Properties predicted by machine learning (not first-principles results)

We ran ML-r²SCAN+rVV10 on In2Re3F18 (space group Cmcm) and found that its enthalpy of formation is -2.45 eV/atom.